| formula | method | remark | static relative permittivity |
|---|---|---|---|
| amorphous B29C6N24H41 (at.%, ρ = 1.959 g/cm³) | ML-DFT-r2SCAN | a learned potential made the glass | 5.53 |
| amorphous 68.4SiO2·17.8B2O3·13.8P2O5 | ML-DFT-r2SCAN | a learned potential made the glass | 3.93 |
| amorphous 35.9Ta2O5·43.7TeO2·15.5SiO2·4.9Nb2O5 | ML-DFT-r2SCAN | a learned potential made the glass | 17.4 |
| amorphous 69.5B2O3·30.5HfO2 | ML-DFT-r2SCAN | a learned potential made the glass | 5.62 |
| amorphous Zr0.6Hf0.24Y0.16O1.349N0.381 | ML-DFT-r2SCAN | a learned potential made the glass | 24.5 |
| amorphous La88Zr12 (ρ = 2.475 g/cm³) | ML-DFT-r2SCAN | a learned potential made the glass | 17.3 |
| amorphous Ta88La7Pt5 oxide | ML-DFT-r2SCAN | a learned potential made the glass | 19.3 |
| amorphous Si0.53Al0.38B0.09O0.497N0.846 | ML-DFT-r2SCAN | a learned potential made the glass | 8.2 |